Machine-learning estimates, not calculations

- bixbyite In2O3 [Ia-3], P on O's site next to interstitial Be: ML-predicted HSE06 (remark: shallow levels aren't counted) (3+/+) thermodynamic transition level above the valence band edge 1.31 eV
- Ge, complex formed by lithium at an interstitial site and a substitutional zinc impurity: surrogate HSE06 binding energy of the complex (E_F at midgap, positive if bound) 0.71 eV
- hexagonal La2O3 [P-3m1], Ge on La's site next to N on O's site: ML-HSE06 (remark: shallow levels aren't counted) (6+/5+) thermodynamic transition level below the conduction band edge 4.24 eV
- 2H-MoS2 [No. 194], complex formed by fluorine substituting for sulfur and calcium substituting for molybdenum: ML-HSE06 (remark: shallow levels aren't counted) (0/-) thermodynamic transition level above the valence band edge 0.26 eV
- zircon-type HfSiO4, complex formed by nitrogen substituting for oxygen and gallium substituting for silicon: estimated HSE06 binding energy of the complex ((Ga_Si-N_O)[2-] from Ga_Si[-] + N_O[-], positive if bound) -0.64 eV
- GaN (gallium nitride), complex formed by lithium at an interstitial site and carbon substituting for gallium: ML-predicted HSE06 (remark: shallow levels aren't counted) (+/0) thermodynamic transition level above the valence band edge 2.9 eV
- monoclinic HfO2 [No. 14], complex formed by fluorine at an interstitial site and carbon at an interstitial site: ML-estimated HSE06 (remark: shallow levels aren't counted) (0/-) thermodynamic transition level below the conduction band edge 2.32 eV
- alpha-quartz SiO2 [P3221], Ga on O's site next to interstitial Cu: ML-HSE06 (remark: shallow levels aren't counted) (3+/2+) thermodynamic transition level above the valence band edge 1.18 eV
- HfZrO4 [Pc], Mg on Zr's site next to a vacancy of O, an ordered alloy: ML-estimated HSE06 binding energy of the complex (neutral defects, positive if bound) 6.87 eV
- rutile SnO2 [No. 136], complex formed by cobalt at an interstitial site and indium substituting for tin: ML-HSE06 (remark: shallow levels aren't counted) (+/0) thermodynamic transition level above the valence band edge 2.58 eV
- CaF2 [Fm-3m], Al on Ca's site next to Hf on Ca's site: estimated HSE06 (remark: shallow levels aren't counted) (3+/2+) thermodynamic transition level above the valence band edge 6.97 eV
- 4H-SiC [No. 186], complex formed by zirconium substituting for carbon and fluorine substituting for carbon: ML-estimated HSE06 (remark: shallow levels aren't counted) (+/0) thermodynamic transition level above the valence band edge 2.58 eV
- Si, complex formed by a substitutional palladium impurity and a substitutional gold impurity: ML-HSE06 binding energy of the complex ((Au_Si-Pd_Si)[2-] from Au_Si[-] + Pd_Si[-], positive if bound) 1.37 eV
- zinc-blende SiGe [F-43m], Bi on Si's site next to N on Si's site, an ordered alloy: surrogate HSE06 (remark: shallow levels aren't counted) (+/0) thermodynamic transition level below the conduction band edge 0.81 eV
- α-Al2O3, complex formed by fluorine at an interstitial site and niobium substituting for aluminum: ML-HSE06 binding energy of the complex ((Nb_Al-F_i)[2-] from Nb_Al[-] + F_i[-], positive if bound) 0.18 eV
- GaP (gallium phosphide), complex formed by potassium at an interstitial site and sulfur substituting for phosphorus: ML-predicted HSE06 (remark: shallow levels aren't counted) (2+/0) thermodynamic transition level above the valence band edge 2.06 eV